Estimated by a model fitted to DFT

Compound; Space group; System; Functional; Remark; Result
zinc-blende InP; F-43m; C on P's site next to interstitial F; surrogate HSE06 hybrid DFT; -; binding energy E_b (Fermi level at the conduction band minimum, positive means attraction) -0.25 eV
HfO₂; Pca2₁; N_O-Si_O complex; estimated HSE06 hybrid DFT; -; binding energy E_b (Fermi level at the host's own trapped hole's level, positive means attraction) -3.66 eV
MgO; Fm-3m; B on Mg's site next to interstitial Co; ML-predicted HSE06 hybrid DFT; -; binding energy E_b (B_Mg⁰ + Coᵢ⁻ → (B_Mg–Coᵢ)⁻, positive means attraction) 2.7 eV
GaN; P6₃mc; Bᵢ diffusion, wurtzite, q=-1; ML-predicted HSE06 hybrid DFT; -; migration barrier 1.86 eV
rhombohedral LaAlO3; R-3c; In on Al's site next to interstitial Co; surrogate HSE06 hybrid DFT; shallow levels aren't counted; E(+/0) - E_VBM 4.3 eV
alpha-quartz GeO₂; -; S_O-Crᵢ complex; ML-predicted HSE06 hybrid DFT; -; binding energy E_b (neutral pair from neutral constituents, positive means attraction) 0.46 eV
cubic O₃Sc₂; Ia3̄; Al_Sc-Cᵢ complex; ML-estimated HSE06 hybrid DFT; -; binding energy E_b (Al_Sc⁰ + Cᵢ⁰ → (Al_Sc–Cᵢ)⁰, positive means attraction) 0.86 eV
m-O₂Zr; -; Sn substituting for Zr adjacent to a vanadium interstitial defect; ML-HSE06 hybrid DFT; -; binding energy E_b (Fermi level in the middle of the gap, positive means attraction) 0.27 eV
ordered Hf₀.₅Zr₀.₅O₂; Pc; Ba_Hf-Ta_Zr complex, an ordered alloy; ML-estimated HSE06 hybrid DFT; -; binding energy E_b (Ba_Hf²⁻ + Ta_Zr⁺ → (Ba_Hf–Ta_Zr)⁻, positive means attraction) 0.52 eV
HfO₄Si; I4₁/amd; Nbᵢ diffusion, zircon-type, q=+2; ML-r2SCAN meta-GGA; -; migration barrier 0.51 eV
CSi; F4̄3m; Cuᵢ diffusion, 3C, q=+2; ML-HSE06 hybrid DFT; -; migration barrier 2.01 eV
2H-AlN; -; Ga_Al-Ga_N complex; ML-HSE06 hybrid DFT; shallow levels aren't counted; E(4+/3+) - E_VBM 0.9 eV